Surrogate-model predictions for materials that may not exist

ML-DD-RSH-CAM with spin-orbit coupling predicts that Ca$_{2}$SiTe$_{4}$ (Pnma, no. 62) has a predicted band gap E$_{g}$ of 2.55 eV.